Sm7Ta2Zn7Pt7Au(001) surface (space group P2/m)
functional: ML-r²SCAN
adsorption energy of H2O by r2SCAN: -0.9 eV

a-(Ba0.54Sr0.46)O
functional: ML-r²SCAN+rVV10
remark: a learned potential made the glass
Young's modulus: 40 GPa

ML MoSSe (Se side down) contacted by MoSi2(110)
functional: ML-r²SCAN+rVV10 with HSE06 band edges
remark: this method failed a lab check
electron barrier: 0.7 eV

Be2AlTl4CuMo2Se12 (space group P2_1/c), Cu(Be), Δμ at the growth limit of lowest defect ΔHf
functional: ML-r²SCAN with HSE06 band edges
remark: further charges may be stable
formation energy with Fermi level in mid gap: 0.2 eV

monolayer GeSe on Zr(0001)
functional: ML-r²SCAN+rVV10
unrelaxed work of separation: 4.7 J/m²

Sc2Be3C3(11-20) surface (space group P6_3/mmc)
functional: an ML model of the study of adsorption in HSE06 (starting from r²SCAN's structures)
adsorption energy of CO by HSE06: -2.0 eV

Eu3WFe6 (space group R-3)
functional: ML-r²SCAN+U
predicted band gap: 0.0 eV

C13H10O3 (space group P-1)
functional: ML-HSE
electronic permittivity: 3.0

MgHf2S4(311) surface (space group Fd-3m)
functional: ML-r²SCAN+D4
surface energy: 0.8 J/m2

ordered ZnTe0.2S0.8(1110) surface (space group I-4m2), from the bulk band edges
functional: ML-r²SCAN
ionization energy: 5.6 eV

ScBiNb4 (space group P-1)
functional: ML-r²SCAN
formation energy: -0.1 eV/atom

interface between crystalline MoTiC2 and a-HfSiO4
functional: ML-r²SCAN
remark: a learned potential made the glass; this method failed a lab check
effective work function: 4.5 eV

Ti10Sn2Ir3C3 (space group P4/mmm)
functional: ML-r²SCAN
remark: without LO-TO splitting
highest zone-center phonon frequency: 653 cm-1

ScAlCO (space group P6_3mc), B(C), Δμ at the growth limit of lowest defect ΔHf
functional: ML-r²SCAN with HSE06 band edges
remark: further charges may be stable
formation energy with Fermi level in mid gap: 1.9 eV

Mg(NO3)2 (space group Pa-3)
functional: ML-r²SCAN and HSE06
static dielectric constant: 4.4

RhPt5 (space group P4/mmm)
functional: ML-r²SCAN
bulk modulus: 266 GPa

Ca3Cu2Zn2As4 (space group P-3m1), Ni(As)
functional: ML-HSE
remark: further charges may be stable
transition level above valence band (0/-1): 0.1 eV

P63/mmc Re(0001) on F-43m YPtSb(100)
functional: ML-r²SCAN+rVV10
remark: this method failed a lab check
work of separation: 2.8 J/m²

Ba2Cu3CoAs4 (space group P-4m2)
functional: ML-r²SCAN
shear modulus: 39 GPa

K2Te (space group Fm-3m), Sr on K's site, in the growth that favours it most
functional: ML-r²SCAN+rVV10 with HSE06 band edges
remark: further charges may be stable
formation energy with Fermi level in mid gap: -0.6 eV

a-Si$_{0.47}$Lu$_{0.19}$Sr$_{0.17}$Hf$_{0.17}$O$_{0.69}$N$_{0.69}$
functional: ML-r²SCAN+rVV10
remark: a learned potential made the glass
Young's modulus: 117 GPa

Li2Ir3H (space group I-4m2)
functional: ML-r²SCAN
phonon-limited resistivity at 300 K: 14 μΩ cm

Li6Hf2ZrN6 (space group P-1), interstitial N
functional: ML-r²SCAN with HSE06 band edges
remark: further charges may be stable
transition level above valence band (0/-1): 1.6 eV

Cu2ZnSiS4(010)/NaCl(100)
functional: ML-r²SCAN+rVV10 with HSE06 band edges
valence offset (film less substrate): 2.4 eV